Surrogate-model predictions

crystal & space group & case & theory & result \\
\hline
Hf0.5Zr0.5O2 in hafnia's polar orthorhombic form, with Hf and Zr in alternate (001) planes & - & interstitial Fe atoms carrying total charge +3 & ML-r2SCAN & hopping barrier for long-range diffusion 2.53 eV \\
GaAs & F-43m & Cl_As bound to a nearest-neighbour As vacancy carrying total charge -1, zinc-blende & ML-predicted r2SCAN & hopping barrier for long-range diffusion 2.8 eV \\
HfSiO4 & - & Ag_int in charge state +2, zircon-type & estimated r2SCAN & migration barrier 0.3 eV \\
TiO2 & I41/amd & +2 state of Ta(i), anatase & surrogate HSE06 & activation energy for migration 1.53 eV \\
Co & P63/mmc & Li migration by the vacancy mechanism, hcp, on Co's site, paired with a vacancy of Co & ML-predicted r2SCAN & migration energy 0.87 eV \\
ZnO & P63mc & Cu migration by the interstitial mechanism, wurtzite, charge +2 & ML-r2SCAN & hopping barrier for long-range diffusion 0.54 eV \\
Mo & Im-3m & vacancy-mediated As diffusion, bcc, on Mo's site, paired with a vacancy of Mo & ML-predicted r2SCAN & rate-limiting migration barrier 1.54 eV \\
MgO & - & Sn_Mg–V_Mg pair, q = -2, rock-salt & ML-HSE06 & migration energy 2.45 eV \\